formula & space group & system & method & remark & result \\
\hline
amorphous Sb30As13S57 & - & - & an ML model of a learned potential & - & mass density 3.83 g cm⁻³ \\
MnTiN2 (101) & No. 123 & - & ML-r2SCAN & - & work function Φ 3.59 eV \\
amorphous Mg55S38Y7 oxide & - & - & an ML model of a learned potential & - & mass density 3.21 g cm⁻³ \\
FeSb4 & No. 139 & - & ML-r2SCAN & - & predicted E_g 0.00 eV \\
CaHfNbIr2 & R3m & - & ML-r2SCAN & - & predicted E_g 0.00 eV \\
AuPb2–SiGe(001) interface & - & - & ML-r²SCAN with HSE06 band edges & this method failed a lab check & n-SBH 0.81 eV \\
Tl3As2Br6Cl3 & P-3m1 & - & ML-r²SCAN+rVV10 & - & hole effective mass 0.97 m₀ \\
amorphous Ta49Si32Y19 oxynitride with 40% N & - & - & ML-r2SCAN & a learned potential made the glass & predicted bandgap energy with band tails included 2.63 eV \\
CsTa14Ge14N35 & No. 147 & - & ML-r2SCAN & - & G 37.0 GPa \\
MnVO4 & C2/m & (010) surface, from the bulk band edges & ML-r²SCAN+U & - & valence band maximum below the vacuum level 6.33 eV \\
LiMg6GaO8 (102) & No. 123 & - & ML-r2SCAN & - & valence band maximum below the vacuum level 5.06 eV \\
Te(10-10) (P3121) on top of Bi2Se3O10(11-1) (C2/c) & - & - & ML-r²SCAN+rVV10 with HSE06 band edges & - & VBO (Te relative to Bi2Se3O10) 3.15 eV \\
Nb9Tc3Mo3WC8 & No. 123 & - & ML-PBEsol & - & compression modulus 297 GPa \\
amorphous Si73Mn13B14 oxide & - & - & ML-r²SCAN+rVV10 & a learned potential made the glass & ΔE_f -2.80 eV atom⁻¹ \\
SrLa4Zn9As2Pd5 & No. 1 & - & ML-r2SCAN & - & formation energy -0.72 eV atom⁻¹ \\
a-Te-As-Si-Sb (27 at.% As, 18 at.% Si and 16 at.% Sb, balance Te) & - & - & an ML model of a learned potential & - & mass density 4.96 g cm⁻³ \\